Estimates, from a fitted model

For each compound: ML-estimated band gap [electronvolts]; ML-estimated Debye temperature [K]; ML-estimated energy of formation [eV/at.]; ML-estimated melting point [K]; ML-estimated heat conductivity [W m⁻¹ K⁻¹]
Ba₀.₂₃Sr₀.₇₇TiO₃: 3.3, 489, -3.46, 2046, 4.56
Lu₂Te₃: 1.2, 184, -1.47, 1809, 1.87
Gd(KTe)₃: 2.3, 148, -1.37, 1178, 0.98
Ba6As7: 0.61, 199, -1.18, 1460, 0.97
KLiAs₂S₄: 2.2, 216, -0.71, 680, 1.31
Ag₂GeTeO₆: 2.2, 294, -1.10, 1084, 2.38
Cs₂AgSb₀.₉₆In₀.₀₄Cl₆: 2.7, 166, -1.50, 757, 0.435
CuScNaS₄: 1.2, 284, -1.19, 1082, 2.07
Li₂Y₂BeCd₄Se₉: 2.2, 221, -1.22, 1292, 1.02
ZnCLi₂: 1.6, 556, -0.12, 1173, 8.3
Sb0.4Nb8.6PO25: 3.5, 469, -2.76, 1631, 2.33
Ir₀.₄₈Ti₀.₅₂O₂: 0.9, 521, -2.09, 1808, 9.8
Sr₂Dy₄SiAg₂S₁₁: 2.4, 271, -1.81, 1543, 0.78
NiMoO₅: 1.5, 341, -1.46, 1047, 3.25